A fitted model's guesses for materials that may not exist:

SrAs$_8$O$_{16}$ (P$\bar{1}$) | ML-r²SCAN+U | estimated ∂E$_g$/∂(ln V): -0.92 eV
o-CsCu$_5$S$_3$ | ML-r²SCAN | estimated ∂E$_g$/∂(ln V): 0.48 eV
RbKAg$_2$Br$_4$ (I222) | ML-r²SCAN+rVV10 | estimated ∂E$_g$/∂(ln V): 1.90 eV
MgScON (P21/m) | ML-r²SCAN | estimated ∂E$_g$/∂(ln V): 1.00 eV